Estimated by a model fitted to DFT

α-quartz SiO2 [P3221], C on O's site next to interstitial O
functional: estimated HSE06
remark: shallow levels aren't counted
transition level above valence band (+1/0): 2.73 eV

diamond cubic Si [Fd-3m], nearest-neighbor pair of an extra, interstitial Ni atom and substitutional Au on the Si sublattice
functional: ML-predicted HSE06
remark: shallow levels aren't counted
transition level below conduction band (+1/0): 0.94 eV